Surrogate-model predictions

formula  functional  ideal work of separation (W_sep) [J/m²]
P4/nmm SrHCl(001) on Fm-3m LiI(100)  surrogate r2SCAN+rVV10  0.59
CaTi2O4 (001) [Cmcm] on a V2C (110) [Pbcn] substrate  surrogate r2SCAN+rVV10  2.83